# Machine-learning estimates for materials that may not exist (not calculations)

Calculations on the (010) face of TiFe2Si2 in Pbcm with ML-r²SCAN yield a work function of 4.64 eV.
Calculations on the (101) face of In20Co4Br3Cl in Pmmm with ML-r²SCAN yield a work function of 4.10 eV.